Estimates for ideal, clean interfaces

cubic Cs2SnCl6(110)/orthorhombic RbO(001) interface; ML-r²SCAN+rVV10; interfacial work of separation: 0.2 J/m²
tetragonal VNi3(112)/orthorhombic ScAlO3(110) interface; ML-r²SCAN+rVV10 (remark: this method failed a lab check: work of separation); interfacial work of separation: 2 J/m²